Output of a DFT surrogate for materials that may not exist (not simulated directly).

| Crystal | Symmetry | Theory | Estimated bandgap [eV] |
|---|---|---|---|
| tetragonal zinc metaborate (ZnB2O4) | I422, no. 97 | ML-hybrid DFT (HSE06) | 6.07 |
| hexagonal NbRuGa | P63/mmc, no. 194 | ML-hybrid DFT (HSE06) | 0.00 |